Rough figures, taken from calculations and perturbed at random.

Estimated Eb (> 0 is attractive) for neutral defects for a Mg–Hf defect pair (Mg_In–Hf_In) in bixbyite indium oxide (approximate HSE06): 2.4 eV.
At the approximate HSE06 level, the Eb (> 0 is attractive) for neutral defects for a H–B defect pair (Hᵢ–B_Be) in wurtzite beryllium oxide is about 4.5 eV.
For reference, the approximate HSE06 Eb (> 0 is attractive) for neutral defects for C on O's site next to a vacancy of O in alpha-quartz SiO2 (P3221) (remark: C_O–v_O(0) has rearranged away from the named sites) is 0.8 eV.
Entry for Y on La's site next to a vacancy of O in hexagonal La2O3 (P-3m1): approximate HSE06 Eb (> 0 is attractive) for neutral defects = about 0.07 eV.
If approximate HSE06 is used for a N–Se defect pair (Nᵢ–Se_Si) in Si (silicon), the resulting Eb (> 0 is attractive) for neutral defects is 1.4 eV.
